Rough figures, taken from calculations and perturbed at random

monoclinic HfO2 (P21/c), nearest-neighbour pair of Zr occupying one Hf site and Lu at a site normally held by Hf; approximate HSE06; pair binding energy (Lu_Hf(+1) + Zr_Hf(0) → Lu_Hf–Zr_Hf(+1)): -0.15 eV